Estimated by a model fitted to DFT

diamond-cubic Ge [Fd-3m], W_Ge-V_Ge pair / ML-estimated HSE06 (remark: shallow levels aren't counted) / (0/-1) level measured from the valence band maximum 0.21 eV